β-Al0.25In0.5Ga1.25O3/β-Al0.75In0.25GaO3 heterojunction, (001) orientation, at the in-plane lattice constant of β-Al0.25In0.25Ga1.5O3 by an ML model of a dielectric-dependent hybrid+SOC (remark: this method failed a lab check) → hole barrier from the first layer into the second 0.2 eV
Al6CuTe2As3S3 [P-1] by ML-HSE06 → estimated band gap 2.0 eV